Predictions of a model fitted to DFT:

[ML-r²SCAN] Pt4Zr [#74]: estimated bandgap = 0.00 eV
[ML-r2SCAN with HSE06 band edges] BAsO4 [#230], native O interstitial (O_i) (remark: further charges may be stable): (−/0) level relative to the valence band maximum = 3.76 eV
[ML-r2SCAN+rVV10] a-Zr62C20H9N9 (mass density 2.152 g cm⁻³) (remark: a learned potential made the glass): Young's modulus (Y) = 126 GPa
[ML-HSE06] Sn3AgPt2Th2Tm [#1], missing Th atom (v_Th) (remark: further charges may be stable; 4f levels left out): (−/0) level relative to the valence band maximum = 0.07 eV
[ML-r2SCAN+rVV10 with HSE06 band edges] Fm-3m CaS(100) on C2/c NdB3O6(10-1) (remark: 4f levels left out): VBM of the film relative to the substrate = 2.26 eV
[ML-r²SCAN] Sn2Au2Ca [#11]: Drude plasma energy ħΩ_p = 4.90 eV
[ML-RPBE] VMn2As4 [C2/m], (40-1) surface: RPBE adsorption energy of O = 0.19 eV
[ML-r²SCAN] In4Ni2Mg [#166]: bulk modulus K = 76 GPa